About these data: all values are estimated by a machine-learned model of the named method and are neither calculated nor measured. Some random noise has been added.

The estimated r2SCAN functional places the solute segregation energy (energy with the dopant at its preferred interface site less that with it in the semiconductor) for one Ga atom in place of a host Si atom at the interface of Si(001) with an overlayer of Lu (remark: an idealized interface) at -1.0 eV.
Property: segregation energy (energy change on moving the dopant from inside the semiconductor to its most stable interface site); system: a single Fe interstitial at the boundary between Ge(111) and a film of Yb3Ge5 (remark: an idealized interface); estimated r2SCAN value: -1.57 eV.
Property: best-site segregation energy; system: Ti5Ge3 on SiGe(110) with Al occupying one Si site at the interface (remark: an idealized interface); estimated r2SCAN value: -0.8 eV.
The estimated r2SCAN functional places the minimum segregation energy (interface minus semiconductor interior, at the most favourable site) for the As_Si substitutional defect at the interface that SiGe(001) forms with amorphous Si0.6Ca0.4O1.16N0.29 (remark: an idealized interface; a learned potential made the glass) at -0.8 eV.
We consider the La/Si(001) interface with the Al_i defect (remark: an idealized interface), for which the estimated r2SCAN interface segregation energy is -2.6 eV.
The estimated r2SCAN data give the segregation energy (energy change on moving the dopant from inside the semiconductor to its most stable interface site) for RhGe on Si(001) with an extra Ta atom between lattice sites at the interface (remark: an idealized interface) as -2.22 eV.
The estimated r2SCAN number for the best-site segregation energy (interface minus semiconductor interior) of substitutional Be on the Si site in the interfacial region of amorphous Al0.6Si0.4O1.7/Si(001) (remark: an idealized interface; a learned potential made the glass) is -1.0 eV.
With exchange and correlation described by estimated r2SCAN, the segregation energy per atom (most stable interface position minus a position inside the semiconductor) for Ag at an interstitial site at the interface that Si(110) forms with Nb3Rh (remark: an idealized interface) is -2.2 eV.
As for Ga occupying one Si site at the interface between alpha-FeSi2 (tetragonal) and Si(001) (remark: an idealized interface), the segregation energy (minimum dopant energy over interface sites minus its energy within the semiconductor) with estimated r2SCAN comes out at -0.8 eV.
The estimated r2SCAN number for the segregation energy (energy change on moving the dopant from inside the semiconductor to its most stable interface site) of the amorphous Sc0.9Si0.1O1.55/Ge(001) interface with Bi on the Ge sublattice (remark: an idealized interface; a learned potential made the glass) is about -0.1 eV.
